Surrogate-model predictions

| compound | theory | remark | work of separation W_sep [J m-2] |
|---|---|---|---|
| Cmcm scandium monosilicide (010) grown on Pnma iridium monosilicide (010) | ML-estimated r2SCAN+rVV10 | - | 2.89 |
| P4/mmm platinum manganese (110) grown on C2/m arsenic telluride (001) | ML-estimated r2SCAN+rVV10 | this method failed a lab check: work of separation | 1.95 |
| P21/m Ir4Si5(001) on Im-3m Ta(111) | ML-estimated r2SCAN+rVV10 | - | 4.59 |
| P6_3/mcm Zr5Ge3(10-10) grown on Fd-3m HfMo2(100) | ML-estimated r2SCAN+rVV10 | - | 4.02 |